triclinic O8S2V (P1, no. 1); ML-HSE06 hybrid DFT; high-frequency dielectric constant ε∞: 3.29
orthorhombic GeIrSe (Pbca, no. 61); ML-r2SCAN meta-GGA; clamped-ion permittivity ε∞ computed with the r2SCAN functional: 16.9
Y3SiN4F (Pnma); ML-r2SCANh; high-frequency dielectric constant ε∞: 5.30
Li4Sn3S8 (C2/c); ML-r2SCAN meta-GGA; high-frequency dielectric constant ε∞: 5.80
Cs2F6FeK double perovskite; ML-HSE06 hybrid DFT; high-frequency dielectric constant ε∞: 2.24
hexagonal BCaGa9HfO18 (P6_3/m, no. 176); ML-HSE06 hybrid DFT; high-frequency dielectric constant ε∞: 3.63
cubic AsCa2GaO6 (Fm-3m, no. 225); ML-HSE06 hybrid DFT; high-frequency dielectric constant ε∞: 3.75
monoclinic NNd3OS2 (C2/m, no. 12); ML-HSE06 hybrid DFT; high-frequency dielectric constant ε∞: 5.39
monoclinic Ca2Co2K2O12Se2Te (C2/m, no. 12); ML-HSE06 hybrid DFT; high-frequency dielectric constant ε∞: 3.24
triclinic Hg3MgO4 (P-1, no. 2); ML-r2SCAN meta-GGA; clamped-ion permittivity ε∞ computed with the r2SCAN functional: 5.38
hexagonal HNa (P6_3/mmc, no. 194); ML-r2SCAN meta-GGA; high-frequency dielectric constant ε∞: 2.71
cubic F6K2RbY (Fm-3m, no. 225); ML-HSE06 hybrid DFT; high-frequency dielectric constant ε∞: 1.86
monoclinic Cu2F8Pt (C2/m, no. 12); ML-r2SCAN+rVV10 and HSE06; high-frequency dielectric constant ε∞: 2.87
monoclinic GeS4Sn2 (P2_1/m, no. 11); ML-r2SCAN meta-GGA; clamped-ion permittivity ε∞ computed with the r2SCAN functional: 8.0
monoclinic CsHfO3Rb (P2_1/m, no. 11); ML-r2SCAN meta-GGA; high-frequency dielectric constant ε∞: 3.12
Bi3Mg2Nb3O14 (R-3m); ML-HSE06 hybrid DFT; high-frequency dielectric constant ε∞: 5.65
tetragonal BaMg6O8Zn (P4/mmm, no. 123); ML-HSE06 hybrid DFT; high-frequency dielectric constant ε∞: 3.39
AlInNiMo2O9 (P-31c); ML-r2SCAN meta-GGA; high-frequency dielectric constant ε∞: 4.26
monoclinic GeRb2Se2Te (C2/m, no. 12); ML-HSE06 hybrid DFT; high-frequency dielectric constant ε∞: 4.19
monoclinic Hf3S8Sr2 (C2/m, no. 12); ML-HSE06 hybrid DFT; high-frequency dielectric constant ε∞: 5.37
SrCuMgF6 (P-31c); ML-r2SCAN meta-GGA; high-frequency dielectric constant ε∞: 2.17
Sc5Al5As6S6 (Cm); ML-r2SCAN meta-GGA; clamped-ion permittivity ε∞ computed with the r2SCAN functional: 8.1
rhombohedral N3O12SiTa (R3m, no. 160); ML-HSE06 hybrid DFT; high-frequency dielectric constant ε∞: 2.53
monoclinic MoO5Pb2 (C2/m, no. 12); ML-HSE06 hybrid DFT; high-frequency dielectric constant ε∞: 4.15
monoclinic Be2CdTe3 (C2/m, no. 12); ML-r2SCAN meta-GGA; clamped-ion permittivity ε∞ computed with the r2SCAN functional: 6.98
BaBiAuTe3 (P21/m); ML-r2SCAN meta-GGA; clamped-ion permittivity ε∞ computed with the r2SCAN functional: 11.8
orthorhombic AcO9P3 (C222_1, no. 20); ML-r2SCAN meta-GGA; high-frequency dielectric constant ε∞: 2.56
tetragonal CaFSe2Y (P4/nmm, no. 129); ML-HSE06 hybrid DFT; high-frequency dielectric constant ε∞: 5.43
monoclinic As3B3Ba3Se20V2 (Cm, no. 8); ML-r2SCAN and r2SCAN+rVV10; high-frequency dielectric constant ε∞: 7.05
monoclinic Ba4S2SeTe (P2/m, no. 10); ML-r2SCAN and r2SCAN+rVV10; high-frequency dielectric constant ε∞: 4.82
triclinic ClF5Pb (P-1, no. 2); ML-PBE0; high-frequency dielectric constant ε∞: 2.48
triclinic LaNa6Se6Y (P1, no. 1); ML-r2SCAN meta-GGA; clamped-ion permittivity ε∞ computed with the r2SCAN functional: 4.68